These calculated values have been blurred a little, so none is exact

Migration of the palladium interstitial in α-quartz GeO2 (neutral charge state) was studied in approximate HSE06 hybrid DFT, where its migration barrier along [0 0 1] equals 0.23 eV.